## LuMgCrS4 (Imma)
ML-r²SCAN+SOC results
spin-splitting coefficient α_CB: 0.000 eV Å

## Li1 O12 P3 Pb4 (Pccn, No. 56)
ML-r²SCAN+SOC results
spin-splitting coefficient α_CB: 0.000 eV Å

## K3AuSe2 (R-3c)
ML-r²SCAN+SOC results
spin-splitting coefficient α_CB: 0.000 eV Å

## Hf1 O6 Pd1 Ra2 (C2/m, No. 12)
ML-r²SCAN+SOC results
spin-splitting coefficient α_CB: 0.000 eV Å

## (GaH4)2C6O8Ga6 (C2/m, No. 12)
ML-r²SCAN+SOC results
spin-splitting coefficient α_CB: 0.000 eV Å

## B2 O4 Zn1 (Fd-3m, No. 227)
ML-r²SCAN+SOC results
spin-splitting coefficient α_CB: 0.000 eV Å

## K28Te20AsN12O7 (P2)
ML-r²SCAN+SOC results
spin-splitting coefficient α_CB: 0.095 eV Å

## As2 O7 Pt1 (P21/c, No. 14)
ML-r²SCAN+SOC results
spin-splitting coefficient α_CB: 0.000 eV Å

## Ca2 N4 Ti1 Zr1 (P2/m, No. 10)
ML-r²SCAN+SOC results
spin-splitting coefficient α_CB: 0.000 eV Å

## Ba3 O9 S2 (R-3c, No. 167)
ML-r²SCAN+SOC results
spin-splitting coefficient α_CB: 0.000 eV Å

## Cu6 O8 Sn1 (Fm-3m, No. 225)
ML-r²SCAN+SOC results
spin-splitting coefficient α_CB: 0.000 eV Å

## C6H16N2O10S2Ta2 (P-1, No. 2)
ML-r²SCAN+SOC results
spin-splitting coefficient α_CB: 0.000 eV Å

## ZnIn4I2Br2 (I-43m)
ML-r²SCAN+SOC results
spin-splitting coefficient α_CB: 0.169 eV Å

## Ag1 Br1 I3 In1 (P1, No. 1)
ML-r²SCAN+SOC results
spin-splitting coefficient α_CB: 0.228 eV Å

## Au1 Nb2 P1 Se10 (Pnma, No. 62)
ML-r²SCAN+SOC results
spin-splitting coefficient α_CB: 0.000 eV Å

## Ag1 Li1 S2 Tl2 (Ibam, No. 72)
ML-r²SCAN+SOC results
spin-splitting coefficient α_CB: 0.000 eV Å

## Ba3GeNb2O9 (P1)
ML-r²SCAN+SOC results
spin-splitting coefficient α_CB: 0.084 eV Å

## Cl3 Sb1 (Pnma, No. 62)
ML-r²SCAN+SOC results
spin-splitting coefficient α_CB: 0.000 eV Å

## Ge1 O10 Pb1 S2 Zn1 (R-3, No. 148)
ML-r²SCAN+SOC results
spin-splitting coefficient α_CB: 0.000 eV Å

## Au1 Cs1 Te1 (Pmma, No. 51)
ML-r²SCAN+SOC results
spin-splitting coefficient α_CB: 0.000 eV Å

## Ba2 I1 N1 (C2, No. 5)
ML-r²SCAN+SOC results
spin-splitting coefficient α_CB: 0.071 eV Å

## Na2(IO3)(OH) (Pmn21)
ML-r²SCAN+SOC results
spin-splitting coefficient α_CB: 0.196 eV Å

## Bi4 Er1 Eu1 O12 Y2 (Cm, No. 8)
ML-r²SCAN+SOC results
spin-splitting coefficient α_CB: 0.405 eV Å

## C11H16Br2HgN4 (P-1, No. 2)
ML-r²SCAN+SOC results
spin-splitting coefficient α_CB: 0.000 eV Å

## F2 O1 Pb1 Sn1 (I4/mmm, No. 139)
ML-r²SCAN+SOC results
spin-splitting coefficient α_CB: 0.000 eV Å

## F8 In1 Li2 Tl1 (P3m1, No. 156)
ML-r²SCAN+SOC results
spin-splitting coefficient α_CB: 0.063 eV Å

## In1 K1 Mo2 O8 (R-3, No. 148)
ML-r²SCAN+SOC results
spin-splitting coefficient α_CB: 0.000 eV Å

## B2 In1 O6 Y1 (R-3, No. 148)
ML-r²SCAN+SOC results
spin-splitting coefficient α_CB: 0.000 eV Å

## Cs1 Fr1 S1 (P4/nmm, No. 129)
ML-r²SCAN+SOC results
spin-splitting coefficient α_CB: 0.000 eV Å

## C5H4O2S3 (P21/c, No. 14)
ML-r²SCAN+SOC results
spin-splitting coefficient α_CB: 0.000 eV Å

## Cd1 Cl4 H32 S2 Se24 Y14 (P-1, No. 2)
ML-r²SCAN+SOC results
spin-splitting coefficient α_CB: 0.000 eV Å

## Ag1 Ce1 Li1 S3 (P21/m, No. 11)
ML-r²SCAN+SOC results
spin-splitting coefficient α_CB: 0.000 eV Å